Values estimated by a neural network for materials that may not exist.

According to ML-DFT (r2SCAN), the Ca-Cu-Zn compound Ca3Cu4Zn2 in C2/m has a λ at the reflectance dip of 576 nm. At the ML-DFT (r2SCAN) level, H3NTi8 in R-3m shows a λ at the reflectance dip of 488 nm. At the ML-DFT (r2SCAN) level, the scandium cobalt silicide Sc6CoSi2 in P-62m shows a λ at the reflectance dip of 546 nm. According to ML-DFT (r2SCAN), the Co-Ir-Sn compound CoIrSn in F-43m has a λ at the reflectance dip of 482 nm. According to ML-DFT (r2SCAN), the zirconium arsenide ZrAs2 in Pnnm has a λ at the reflectance dip of 523 nm. At the ML-DFT (r2SCAN) level, the Gd-Sc-Zn compound GdScZn4 in P6/mmm shows a λ at the reflectance dip of 472 nm. At the ML-DFT (r2SCAN) level, the cesium copper phosphide CsCu3P2 in C2/m shows a λ at the reflectance dip of 526 nm. According to ML-DFT (r2SCAN), Sr3Ca3Zr2Bi2Ir2 in P4/nmm has a λ at the reflectance dip of 566 nm.